ML-r2SCAN+SOC gives PbIF (space group P4/nmm) a VB spin-splitting coefficient α of 0.0000 eV Å.
ML-r2SCAN+SOC predicts that Ag3NbTe2Se2 (space group Cmm2) has a VB spin-splitting coefficient α of 0.2908 eV Å.
ML-r2SCAN+SOC predicts that (P2H5)(HfF4) (space group C2/c) has a VB spin-splitting coefficient α of 0.0000 eV Å.
ML-r2SCAN+SOC gives Ti2WO7 (space group P2/c) a VB spin-splitting coefficient α of 0.0000 eV Å.
ML-r2SCAN+SOC predicts that Zn2Al2Se5 (space group P-3m1) has a VB spin-splitting coefficient α of 0.0000 eV Å.
ML-r2SCAN+SOC predicts that SrUSi2O8 (space group Cmcm) has a VB spin-splitting coefficient α of 0.0000 eV Å.
ML-r2SCAN+SOC predicts that PrNdMn2Cu2Te6 (space group Cmce) has a VB spin-splitting coefficient α of 0.0000 eV Å.
ML-r2SCAN+SOC gives CsY(SeO3)Cl2 (space group P21/c) a VB spin-splitting coefficient α of 0.0000 eV Å.